Task: estimate the ML-r2SCAN result for rhombohedral Mn4Rh3Fe [No. 166].
Answer: relative change in magnetic moment per unit volumetric strain, (dM/M)/(dV/V) 0.52

Task: estimate the ML-r2SCAN result for hexagonal LiCe3GeO7 [No. 173].
Answer: relative change in magnetic moment per unit volumetric strain, (dM/M)/(dV/V) 0.08

Q: What does ML-r2SCAN give for orthorhombic Mg2CuIr5B2 [No. 71]?
A: The relative change in magnetic moment per unit volumetric strain, (dM/M)/(dV/V) is 3.54.

Task: estimate the ML-r2SCAN result for orthorhombic LaRu2Al3 [No. 63].
Answer: relative change in magnetic moment per unit volumetric strain, (dM/M)/(dV/V) 3.69

Q: What does ML-r2SCAN give for tetragonal MgCoGa [No. 129]?
A: The relative change in magnetic moment per unit volumetric strain, (dM/M)/(dV/V) is 2.94.

Q: What does ML-r2SCAN give for tetragonal Cr2FeRu9 [No. 123]?
A: The relative change in magnetic moment per unit volumetric strain, (dM/M)/(dV/V) is 1.71.

Task: estimate the ML-r2SCAN+rVV10 result for Ba2CaNi [P1].
Answer: relative change in magnetic moment per unit volumetric strain, (dM/M)/(dV/V) 0.43

Task: estimate the ML-r2SCAN result for hexagonal NiCo6Ge [No. 187].
Answer: relative change in magnetic moment per unit volumetric strain, (dM/M)/(dV/V) 0.76

Task: estimate the ML-r2SCAN result for tetragonal YGaRuSi2 [No. 119].
Answer: relative change in magnetic moment per unit volumetric strain, (dM/M)/(dV/V) 2.79

Q: What does ML-r2SCAN give for tetragonal In4Cu6BiPt2Rh2 [No. 123]?
A: The relative change in magnetic moment per unit volumetric strain, (dM/M)/(dV/V) is 3.46.

Task: estimate the ML-r2SCAN result for monoclinic WNi4Ru3 [No. 12].
Answer: relative change in magnetic moment per unit volumetric strain, (dM/M)/(dV/V) 8.60

Task: estimate the ML-r2SCAN result for trigonal RhCu2O6 [No. 150].
Answer: relative change in magnetic moment per unit volumetric strain, (dM/M)/(dV/V) 1.09

Task: estimate the ML-r2SCAN+U result for monoclinic PrVO3 [No. 14] (remark: 4f moments left out).
Answer: relative change in magnetic moment per unit volumetric strain, (dM/M)/(dV/V) 0.24

Task: estimate the ML-r2SCAN+rVV10 result for tetragonal Os2TiSi [No. 99].
Answer: relative change in magnetic moment per unit volumetric strain, (dM/M)/(dV/V) 3.73

Q: What does ML-r2SCAN give for tetragonal V2N3Ga [No. 123]?
A: The relative change in magnetic moment per unit volumetric strain, (dM/M)/(dV/V) is 1.66.

Q: What does ML-r2SCAN give for monoclinic Fe2Co2Ni5Pt5 [No. 12]?
A: The relative change in magnetic moment per unit volumetric strain, (dM/M)/(dV/V) is 0.47.

Q: What does ML-r2SCAN give for tetragonal BaTiCo17BP17 [No. 99]?
A: The relative change in magnetic moment per unit volumetric strain, (dM/M)/(dV/V) is 3.93.

Q: What does ML-r2SCAN give for tetragonal FeAl4Zn2Si [No. 123]?
A: The relative change in magnetic moment per unit volumetric strain, (dM/M)/(dV/V) is 3.49.

Q: What does ML-r2SCAN give for tetragonal MgFeNiP2 [No. 119]?
A: The relative change in magnetic moment per unit volumetric strain, (dM/M)/(dV/V) is 3.08.

Task: estimate the ML-r2SCAN result for orthorhombic FeCoNiAu [No. 47].
Answer: relative change in magnetic moment per unit volumetric strain, (dM/M)/(dV/V) 0.44

Q: What does ML-r2SCAN+rVV10 give for trigonal Ba2Co3 [No. 164]?
A: The relative change in magnetic moment per unit volumetric strain, (dM/M)/(dV/V) is 0.15.

Task: estimate the ML-r2SCAN result for hexagonal La2Sc3Ir2 [No. 174].
Answer: relative change in magnetic moment per unit volumetric strain, (dM/M)/(dV/V) 3.23

Task: estimate the ML-r2SCAN result for cubic HfMnFeNi [No. 216].
Answer: relative change in magnetic moment per unit volumetric strain, (dM/M)/(dV/V) 0.89

Task: estimate the ML-r2SCAN result for tetragonal Sc9Ti2Cu2TeS6 [No. 99].
Answer: relative change in magnetic moment per unit volumetric strain, (dM/M)/(dV/V) 3.03

Task: estimate the ML-r2SCAN+U result for triclinic CaVCoB4Cl7O7 [No. 2].
Answer: relative change in magnetic moment per unit volumetric strain, (dM/M)/(dV/V) 0.01

Task: estimate the ML-r2SCAN result for orthorhombic W4Mn3Cr [No. 47].
Answer: relative change in magnetic moment per unit volumetric strain, (dM/M)/(dV/V) 5.72

Task: estimate the ML-r2SCAN+U result for monoclinic AgFe2F6 [No. 12].
Answer: relative change in magnetic moment per unit volumetric strain, (dM/M)/(dV/V) 0.02

Q: What does ML-r2SCAN give for orthorhombic CoMn3Ru4 [No. 47]?
A: The relative change in magnetic moment per unit volumetric strain, (dM/M)/(dV/V) is 1.08.

Task: estimate the ML-r2SCAN+U result for triclinic Ba2V3Sb(PO4)6 [No. 1].
Answer: relative change in magnetic moment per unit volumetric strain, (dM/M)/(dV/V) 0.06

Task: estimate the ML-r2SCAN result for triclinic LaAlCrGa2CoS9 [No. 2].
Answer: relative change in magnetic moment per unit volumetric strain, (dM/M)/(dV/V) 0.32

Q: What does ML-r2SCAN+U give for YCrIrCl6 [Cmce]?
A: The relative change in magnetic moment per unit volumetric strain, (dM/M)/(dV/V) is 0.08.

Q: What does ML-r2SCAN give for tetragonal Cs2KReO4 [No. 82]?
A: The relative change in magnetic moment per unit volumetric strain, (dM/M)/(dV/V) is 0.03.